Estimated by a model fitted to DFT

- 3C-carborundum, Bi–vacancy pair moving on the Si sublattice, q=+1: surrogate r2SCAN migration barrier 6.47 eV
- theta-Al2O3 in C2/m, S on O's site next to interstitial Cr: estimated HSE06 (remark: shallow levels aren't counted) (3+/2+) level relative to the valence band maximum 0.95 eV
- indium gallium zinc oxide in P2/m, #10, pair made of Ga-site Ca and Ga-site Fe (Ca_Ga–Fe_Ga), ordered alloy structure: ML-HSE06 (remark: shallow levels aren't counted) (1+/0) level relative to the valence band maximum 0.4 eV
- diamond cubic elemental silicon in Fd-3m, #227, pair made of a substitutional Zn dopant and a Mn interstitial (Zn_Si–Mn_i): estimated HSE06 binding energy Eb (Fermi level in the middle of the gap, positive means attraction) 2.01 eV
- zinc-blende gallium monoarsenide, pair made of As-site Te and Ga-site W (Te_As–W_Ga): ML-HSE06 binding energy Eb (Te_As^• + W_Ga′ ⇌ (Te_As-W_Ga)^×, positive means attraction) 0.72 eV
- baddeleyite-type hafnium(IV) oxide, pair made of Hf-site Cu and interstitial O (Cu_Hf–O_i): surrogate HSE06 binding energy Eb (Fermi level at the conduction band minimum, positive means attraction) -0.62 eV
- C in Fd-3m, Na on C's site next to interstitial O: estimated HSE06 binding energy Eb (Na_C′′′ + O_i^× ⇌ (Na_C-O_i)′′′, positive means attraction) 2.13 eV
- rutile titanium(IV) oxide, pair made of O-site Ga and Ti-site Ta (Ga_O–Ta_Ti): surrogate HSE06 (remark: shallow levels aren't counted) (0/1-) level relative to the valence band maximum 3.14 eV
- B4 zinc monoxide, pair made of Zn-site Ca and interstitial Zn (Ca_Zn–Zn_i): surrogate HSE06 binding energy Eb (neutral pair from neutral constituents, positive means attraction) 0.46 eV
- zinc-blende indium monophosphide, pair made of In-site Ge and P-site S (Ge_In–S_P): ML-HSE06 binding energy Eb (Fermi level at the valence band maximum, positive means attraction) -0.57 eV
- hexagonal lanthanum sesquioxide, pair made of La-site Fe and a Fe interstitial (Fe_La–Fe_i): ML-estimated HSE06 (remark: shallow levels aren't counted) (2+/1+) level relative to the valence band maximum 2.26 eV
- beta-gallium sesquioxide in C2/m, #12, pair made of Ga-site Sn and O-site Te (Sn_Ga–Te_O): ML-predicted HSE06 binding energy Eb (Sn_Ga^• + Te_O^× ⇌ (Sn_Ga-Te_O)^•, positive means attraction) -0.12 eV
- ordered Hf0.5Zr0.5O2 in Pc, #7, pair made of an O-on-Hf antisite defect and O-site P (O_Hf–P_O), ordered alloy structure: ML-estimated HSE06 binding energy Eb (O_Hf^× + P_O^• ⇌ (O_Hf-P_O)^•, positive means attraction) 3.77 eV
- wurtzite aluminium nitride in P6_3mc, #186, pair made of Al-site Nb and Al-site Y (Nb_Al–Y_Al): ML-predicted HSE06 (remark: shallow levels aren't counted) (1+/0) level relative to the valence band maximum 3.79 eV
- wurtzite BeO in P63mc, N on O's site next to a vacancy of O: ML-HSE06 binding energy Eb (Fermi level at the valence band maximum, positive means attraction) -1.81 eV
- monoclinic zirconium(IV) oxide, pair made of a Zr-site vacancy and a Mn interstitial (V_Zr–Mn_i): ML-HSE06 (remark: shallow levels aren't counted) (1+/0) level relative to the valence band maximum 1.63 eV
- diamond-cubic Ge in Fd-3m, Te on Ge's site next to interstitial Co: surrogate HSE06 binding energy Eb (Te_Ge^•• + Co_i^• + 2 e⁻ ⇌ (Te_Ge-Co_i)^•, positive means attraction) -0.12 eV
- α-quartz silicon(IV) oxide in P3_221, #154, pair made of Si-site Al and Si-site Lu (Al_Si–Lu_Si): ML-predicted HSE06 binding energy Eb (Al_Si^× + Lu_Si^• ⇌ (Al_Si-Lu_Si)^•, positive means attraction) 1.08 eV
- rutile germanium(IV) oxide in P4_2/mnm, #136, pair made of Ge-site Li and O-site Si (Li_Ge–Si_O): ML-HSE06 (remark: shallow levels aren't counted) (2+/1+) level relative to the valence band maximum 2.2 eV
- fluorite calcium difluoride, pair made of a F-on-Ca antisite defect and F-site S (F_Ca–S_F): ML-estimated HSE06 (remark: shallow levels aren't counted) (2+/1+) level's depth below the conduction band minimum 6.28 eV
- bixbyite diindium trioxide, pair made of In-site Mg and a Cr interstitial (Mg_In–Cr_i): estimated HSE06 binding energy Eb (neutral pair from neutral constituents, positive means attraction) 2.73 eV
- hexagonal boron nitride, pair made of B-site Hf and N-site S (Hf_B–S_N): ML-predicted HSE06 binding energy Eb (Hf_B^• + S_N^• ⇌ (Hf_B-S_N)^••, positive means attraction) -0.98 eV
- zinc-blende ZnS, Co diffusing interstitially, q=+2: ML-estimated r2SCAN migration barrier 0.52 eV
- wurtzite gallium mononitride in P6_3mc, #186, pair made of Ga-site Be and a H interstitial (Be_Ga–H_i): ML-HSE06 binding energy Eb (neutral pair from neutral constituents, positive means attraction) 4.43 eV
- Si2N2O in Cmc21, C on N's site next to Li on Si's site: ML-predicted HSE06 (remark: shallow levels aren't counted) (0/1-) level relative to the valence band maximum 1.98 eV
- zinc-blende Si0.5Ge0.5, pair made of a Fe interstitial and a Na interstitial (Fe_i–Na_i), ordered alloy structure: estimated HSE06 binding energy Eb (Fe_i^• + Na_i^• ⇌ (Fe_i-Na_i)^••, positive means attraction) -0.14 eV
- zinc-blende ZnTe, Mo diffusing interstitially, q=+1: ML-predicted r2SCAN migration barrier 0.99 eV
- cubic scandium sesquioxide in Ia-3, #206, pair made of Sc-site B and Sc-site Mn (B_Sc–Mn_Sc): surrogate HSE06 (remark: shallow levels aren't counted) (1+/0) level relative to the valence band maximum 1.87 eV
- CuAu-I ordered In0.5Ga0.5As, pair made of In-site Ca and a Ga-site vacancy (Ca_In–V_Ga), ordered alloy structure: estimated HSE06 (remark: shallow levels aren't counted) (1-/2-) level relative to the valence band maximum 0.27 eV